Ca5Si2N6(001) in C2/c by ML-r2SCAN+rVV10 → specific surface energy 1.41 J m⁻²
Sr2Ir4Sn3Bi in P-4m2, (101) surface by ML-r²SCAN → specific surface energy 0.99 J m⁻²
ordered MnI1.5Cl0.5(201) in C2/m by ML-r2SCAN+U+rVV10 → specific surface energy 0.19 J m⁻²
BiHgBa2P(10-1) in P21/m by ML-r2SCAN+rVV10 → specific surface energy 0.50 J m⁻²
LaCrSi2 in Cmcm, (010) surface by ML-r²SCAN → specific surface energy 1.36 J m⁻²
NiEuN(100) in Pnma by ML-r²SCAN → specific surface energy 1.28 J m⁻²
RhRu22AlScLa9(110) in P1 by ML-r²SCAN → specific surface energy 1.55 J m⁻²
Pd2ThSi2(102) in I4/mmm by ML-r²SCAN → specific surface energy 1.58 J m⁻²
Pb4SnTeS4 in R3m, (10-17) surface by ML-r²SCAN → specific surface energy 0.26 J m⁻²
Ti4Sr3Ge16N28(111) in P-43m by ML-r²SCAN → specific surface energy 1.38 J m⁻²
AlRh2As(111) in Fm-3m by ML-r²SCAN → specific surface energy 0.50 J m⁻²
PtCoLa2(015) in Amm2 by ML-r²SCAN → specific surface energy 0.88 J m⁻²
AcHf6Re2N4 in Cm, (40-1) surface by ML-r²SCAN → specific surface energy 1.84 J m⁻²
tantalum digermanide (TaGe2) in P6222, (21-30) surface by ML-GGA-PBEsol → specific surface energy 1.79 J m⁻²
MnErGe(010) in Cmcm by ML-r²SCAN → specific surface energy 1.32 J m⁻²
In2CuNaS4(110) in C2 by ML-r²SCAN → specific surface energy 0.43 J m⁻²
ZnTiTa2O8 in P2, (20-1) surface by ML-r²SCAN → specific surface energy 1.21 J m⁻²
Al2CaSiN4(103) in Pmn21 by ML-r²SCAN → specific surface energy 1.76 J m⁻²
AgCdInSe3 in I-42d, (110) surface by ML-r2SCAN+rVV10 → specific surface energy 0.48 J m⁻²
Tl2Rh2US6 in P1, (010) surface by ML-r²SCAN → specific surface energy 0.24 J m⁻²
Rh3B2(211) in P4/mbm by ML-r²SCAN → specific surface energy 1.96 J m⁻²
Cu2HfTe3 in C2/m, (20-1) surface by ML-r²SCAN → specific surface energy 0.19 J m⁻²
ZrNiRhAu in Pmmm, (112) surface by ML-r²SCAN → specific surface energy 1.89 J m⁻²
PdCa2Si2(31-1) in C2/m by ML-r²SCAN → specific surface energy 0.92 J m⁻²